formula	space group	case	theory	remark	result
Y₃K₃TeS₈	R-3m	-	ML-r2SCAN meta-GGA	-	K/μ 1.68
Ni₅Mn₃	Cmmm	-	ML-r2SCAN meta-GGA	-	binding energy per atom relative to free atoms (SOC included) 4.33 eV/atom
BaCa4Pd5	P4/mmm	-	ML-r2SCAN meta-GGA	-	daylight transmittance of a 10 nm film 43.6 %
La3Rh2PtCu3	P-62m	-	ML-r2SCAN meta-GGA	-	product of bulk resistivity and mean free path (ρ_0λ) along the optimal axis 18.5 ×10⁻¹⁶ Ω m²
Tl3(TeO3)4F	P63	-	ML-r2SCAN shifted to the HSE06 gap	-	589 nm refractive index 2.12
InPS	P2₁3	point defect V_S	ML-HSE06 hybrid DFT	further charges may be stable	E_c − ε(-1/0) 0.31 eV
PtRu₂SnGaVZr	P4/mmm	-	ML-r2SCAN meta-GGA	-	reflectivity at the dip wavelength 50.7 %
Al₈Cu₄Y	I4/mmm	-	ML-r2SCAN meta-GGA	-	dielectric loss factor ε″ at 633 nm wavelength 34.2
TiMnTm₂O₆	P2₁/c	-	ML-r2SCAN+U shifted to the HSE06 gap	4f levels left out	estimated blueshift of the absorption onset from the bandgap 0.096 eV
Cu₂Fe₅	Aem2	-	ML-r2SCAN meta-GGA	-	stiffness coefficient c66 83.8 GPa
Mn₄Sc₈Ba₅O₂₁	I4/m	-	ML-r2SCAN+U	-	largest gap in the vibrational density of states (VDOS) 0 cm-1
Fe₃Li₃K₂Cs₄H₁₈	P-1	-	ML-r2SCAN shifted to the HSE06 gap	-	ideal solar cell efficiency for a 0.5 μm thick absorber with direct absorption only 2.9 %